Approximate values from a learned model for known or invented materials (not first-principles results).

ML-r2SCAN+rVV10 with HSE06 band edges run on tungsten disulfide monolayer/vanadium disulfide (remark: this method failed a lab check) finished: n-type SBH = 1.66 eV
ML-r2SCAN+rVV10 with HSE06 band edges run on bismuth oxychloride monolayer/thallium(0001) (remark: this method failed a lab check) finished: n-type SBH = -0.42 eV
ML-r2SCAN+rVV10 with HSE06 band edges run on monolayer antimonene on Au(100) (remark: this method failed a lab check) finished: n-type SBH = 0.79 eV
ML-r2SCAN+rVV10 with HSE06 band edges run on bismuth selenide monolayer/Ta2Se (remark: this method failed a lab check) finished: n-type SBH = -0.78 eV
ML-r2SCAN+rVV10 with HSE06 band edges run on molybdenum ditelluride monolayer/lead(110) (remark: this method failed a lab check) finished: n-type SBH = 0.42 eV
ML-r2SCAN+rVV10 with HSE06 band edges run on platinum diselenide monolayer/ruthenium(11-20) (remark: this method failed a lab check) finished: n-type SBH = 1.53 eV
ML-r2SCAN+rVV10 with HSE06 band edges run on platinum ditelluride monolayer/vanadium ditelluride (remark: this method failed a lab check) finished: n-type SBH = 0.75 eV
ML-r2SCAN+rVV10 with HSE06 band edges run on germanium monosulfide monolayer/zirconium silicon selenide (remark: this method failed a lab check) finished: n-type SBH = 1.69 eV
ML-r2SCAN+rVV10 with HSE06 band edges run on WSSe monolayer (Se side down)/titanium ditelluride (remark: this method failed a lab check) finished: n-type SBH = 1.63 eV
ML-r2SCAN+rVV10 with HSE06 band edges run on platinum ditelluride monolayer/zirconium silicon telluride (remark: this method failed a lab check) finished: n-type SBH = 0.95 eV
ML-r2SCAN+rVV10 with HSE06 band edges run on palladium diselenide monolayer/nickel disilicide (111) (remark: this method failed a lab check) finished: n-type SBH = 0.98 eV
ML-r2SCAN+rVV10 with HSE06 band edges run on monolayer ZrS3 on Au(110) (remark: this method failed a lab check) finished: n-type SBH = 0.11 eV